Estimates for ideal, clean interfaces

Crystal & Method & Remark & Interfacial work of separation [J/m2] \\
\hline
tetragonal ZnSnAs$_{2}$ (110) with a tetragonal CuInSe$_{2}$ (110) overlayer & ML-r²SCAN+rVV10 & - & 1.28 \\
orthorhombic ZnSiN$_{2}$ (010) with an orthorhombic NiSi (001) overlayer & ML-r²SCAN+rVV10 & this method failed a lab check: work of separation & 2.68 \\